Learned estimates of DFT results.

Crystal, Symmetry, Method, Mean interband ε2 from 800 to 2500 nm
Pd3Pt4Al, "I4/mmm, No. 139", ML-r2SCAN meta-GGA, 65.9
BaAl4Zn2, "I4/mmm, No. 139", ML-r2SCAN meta-GGA, 51.1
LaY7GeSb4Se3, "R3m, No. 160", ML-r2SCAN+rVV10, 6.3
SrMg11Pt, "C2/m, No. 12", ML-r2SCAN meta-GGA, 50.5
Sr3AuSn3Bi2, P-62m, ML-r2SCAN+rVV10, 24.6
La6Pd2W6C5, "Amm2, No. 38", ML-r2SCAN meta-GGA, 34.7
Y3Pd2PtSn3, P-62m, ML-r2SCAN meta-GGA, 19.4
Ir2Al5, "P6_3/mmc, No. 194", ML-r2SCAN meta-GGA, 21.5
CuPdPtGa, "F-43m, No. 216", ML-r2SCAN meta-GGA, 17.5
TaCu2Re2Ni2, "Cmcm, No. 63", ML-r2SCAN meta-GGA, 41.8
SrY6Ni12Sn12, "Pca2_1, No. 29", ML-r2SCAN meta-GGA, 28.7
InRh4Al, "P-6m2, No. 187", ML-r2SCAN meta-GGA, 54.0
MgZr5FeNiC4, "P4/nmm, No. 129", ML-r2SCAN meta-GGA, 29.6
Ba2Ag2Hg3, "Cmcm, No. 63", ML-r2SCAN meta-GGA, 36.2
SrRhSi2, "Pnma, No. 62", ML-r2SCAN meta-GGA, 25.7
LaAgTe5, P4/mmm, ML-r2SCAN meta-GGA, 24.3